Surrogate-model predictions

We ran surrogate r2SCAN+rVV10 on Pm-3m NdZn(110) on Pnma K2SO4(100) (remark: this method failed a lab check: work of separation) and found that its W_sep is 0.55 J/m2.

When a Cu(110)/NiB(110) stack is calculated with surrogate r2SCAN+rVV10, the W_sep is 3.13 J/m2.

When F-43m ZnS(110) on P-3m1 ZrSe2(0001) is calculated with surrogate r2SCAN+rVV10, the W_sep is 0.21 J/m2.

We ran surrogate r2SCAN+rVV10 on Cmcm HfSi2(010) on F-43m BN(111)A (remark: this method failed a lab check: work of separation) and found that its W_sep is 3.11 J/m2.